{"compound": "cubic NiAl(110)/orthorhombic ThSe2(001) contact", "method": "ML-r²SCAN+rVV10 with HSE06 band edges", "remark": "this method failed a lab check", "electron Schottky barrier [eV]": 0.21}
{"compound": "C1 Hf1 N1 Ta1", "space_group": "P-3m1, #164", "method": "ML-DFT-r2SCAN", "E_f [eV per atom]": -1.25}
{"compound": "B2 Cu1 O16 S4", "space_group": "P-1, #2", "system": "absolute temperature 300 K", "method": "ML-DFT-r2SCAN", "κL (isotopically pure) [W/(m·K)]": 1.68}
{"compound": "Pb2 S3 Sr1", "space_group": "Immm, #71", "method": "ML-DFT-HSE06", "predicted E_gap [eV]": 2.04}
{"compound": "Al with W in solid solution (750 K)", "method": "ML-DFT-r2SCAN", "ΔG_seg at grain boundaries [eV]": -0.35}
{"compound": "Mn3V2O8", "space_group": "Cmce", "system": "(130) surface", "method": "ML-r²SCAN+U", "ionization potential (IP) [eV]": 6.44}
{"compound": "Nb2GaRu5", "space_group": "Cmmm", "method": "ML-DFT-r2SCAN", "predicted E_gap [eV]": 0.00}
{"compound": "amorphous 89.5TiO2-10.5Al2O3 (mol%)", "method": "ML-r²SCAN+rVV10", "remark": "a learned potential made the glass", "elastic modulus (E) [GPa]": 131}
{"compound": "amorphous Si0.6Mg0.4O1.048N0.368", "method": "ML-r²SCAN+rVV10", "remark": "a learned potential made the glass", "formation energy E_f [eV per atom]": -2.46}
{"compound": "KTmP4O12·6H2O", "space_group": "C2/c, #15", "method": "ML-DFT-r2SCAN", "modulus of elasticity in shear [GPa]": 19.5}
{"compound": "hexagonal ZrB2(11-20)/tetragonal ZrAl3(001)", "method": "ML-r²SCAN+rVV10", "remark": "this method failed a lab check", "work of separation [J/m²]": 3.59}
{"compound": "amorphous 68TiO2-32HfO2 (mol%)", "method": "ML-DFT-r2SCAN", "remark": "a learned potential made the glass", "ε(0)": 26.3}